A fitted model's guesses.

Compound	Theory	Remark	Result
In0.4375Al0.5625As/Al0.75Ga0.25As0.5625Sb0.4375 heterojunction, (110) orientation, at the in-plane lattice constant of GaAs0.625Sb0.375	ML-HSE06+SOC	this method failed a lab check	E_v(In0.4375Al0.5625As) - E_v(Al0.75Ga0.25As0.5625Sb0.4375) -0.37 eV
In0.25Ga0.75As0.3125Sb0.6875/InAs heterojunction, (001) orientation, at the in-plane lattice constant of In0.215Ga0.785As	ML-HSE06+SOC	this method failed a lab check	E_v(In0.25Ga0.75As0.3125Sb0.6875) - E_v(InAs) 0.59 eV